Surrogate-model predictions

{"compound": "GdFeO3-type SrRuO3(010)/tetragonal ZrH2(101)", "method": "surrogate r2SCAN+rVV10", "W_sep [J/m²]": 3.79}
{"compound": "face-centered cubic Pb(111)/Cu3Au-type NbIr3(100)", "method": "surrogate r2SCAN+rVV10", "W_sep [J/m²]": 3.21}
{"compound": "hexagonal Nb2AlC(0001)/scheelite-type CaWO4(101)", "method": "surrogate r2SCAN+rVV10", "remark": "this method failed a lab check: work of separation", "W_sep [J/m²]": 1.62}
{"compound": "tetragonal MoO2(001)/orthorhombic FeAl6(111)", "method": "surrogate r2SCAN+rVV10", "W_sep [J/m²]": 2.2}
{"compound": "cubic SrTl(110)/tetragonal V8N(110)", "method": "surrogate r2SCAN+rVV10", "W_sep [J/m²]": 2.19}
{"compound": "rock-salt NbN(100)/monoclinic ZnAs2(010)", "method": "surrogate r2SCAN+rVV10", "remark": "this method failed a lab check: work of separation", "W_sep [J/m²]": 0.69}
{"compound": "tetragonal CuAu(110)/cubic ZrRu(100)", "method": "surrogate r2SCAN+rVV10", "W_sep [J/m²]": 3.64}
{"compound": "hexagonal Co(10-11)/cubic Nb3Sn(111)", "method": "surrogate r2SCAN+rVV10", "W_sep [J/m²]": 3.84}
{"compound": "P63/mmc MoTe2(0001) on F-43m AgI(111)B", "method": "surrogate r2SCAN+rVV10", "W_sep [J/m²]": 0.24}
{"compound": "tetragonal Hf2Ge(112)/hexagonal Hf2S(0001)", "method": "surrogate r2SCAN+rVV10", "W_sep [J/m²]": 3.56}
{"compound": "body-centered cubic Nb(110)/tetragonal TiH2(112)", "method": "surrogate r2SCAN+rVV10", "W_sep [J/m²]": 2.91}
{"compound": "orthorhombic PtO2(010)/cubic CaTe(100)", "method": "surrogate r2SCAN+rVV10", "W_sep [J/m²]": 1.48}
{"compound": "orthorhombic ScGe(111)/rhombohedral YOF(0001)", "method": "surrogate r2SCAN+rVV10", "remark": "this method failed a lab check: work of separation", "W_sep [J/m²]": 0.68}
{"compound": "face-centered cubic Rh(100)/orthorhombic PtGeSe(010)", "method": "surrogate r2SCAN+rVV10", "remark": "this method failed a lab check: work of separation", "W_sep [J/m²]": 2.56}
{"compound": "hexagonal TaB2(10-11)/tetragonal MoSi2(101)", "method": "surrogate r2SCAN+rVV10", "W_sep [J/m²]": 3.78}
{"compound": "orthorhombic PdSi(111)/rock-salt NbN(100)", "method": "surrogate r2SCAN+rVV10", "W_sep [J/m²]": 1.8}
{"compound": "P6/mmm NbAu2(10-11) on I41/a CaWO4(101)", "method": "surrogate r2SCAN+rVV10", "remark": "this method failed a lab check: work of separation", "W_sep [J/m²]": 1.11}
{"compound": "TiSi2(001) [Fddd]/hexagonal MnSb(10-11)", "method": "surrogate r2SCAN+rVV10", "W_sep [J/m²]": 2.25}
{"compound": "tetragonal V3B2(201)/body-centered cubic Ta(110)", "method": "surrogate r2SCAN+rVV10", "W_sep [J/m²]": 5.57}
{"compound": "P63/mmc Be(0001) on R-3 YI3(0001)", "method": "surrogate r2SCAN+rVV10", "remark": "this method failed a lab check: work of separation", "W_sep [J/m²]": 0.24}
{"compound": "GdFeO3-type SrRuO3(010)/rosiaite-type PbSb2O6(10-12)", "method": "surrogate r2SCAN+rVV10", "remark": "this method failed a lab check: work of separation", "W_sep [J/m²]": 1.79}
{"compound": "marcasite-type NiSb2(010)/cubic FeSi(110)", "method": "surrogate r2SCAN+rVV10", "remark": "this method failed a lab check: work of separation", "W_sep [J/m²]": 1.88}
{"compound": "fcc Cu(111)/NaCl-type InTe(100)", "method": "surrogate r2SCAN+rVV10", "W_sep [J/m²]": 1.49}
{"compound": "Im-3m Fe(110) on Fm-3m Rh(100)", "method": "surrogate r2SCAN+rVV10", "W_sep [J/m²]": 5.21}